Estimates, from a fitted model

Columns: ML-estimated average volume per atom [Å³]; ML-estimated Debye temperature θ_D [kelvins]
MnAs2, 17.56 352
Al5F15Rb8 (Fd-3), 18.23 254
MgCu2AsH7O9, 9.10 465
NiAu2Pd, 14.87 224
Ru5PB2, 11.43 415
AsCrPO7, 12.07 501
Bi2W12N12O13, 13.12 316
PY2S8, 22.4 281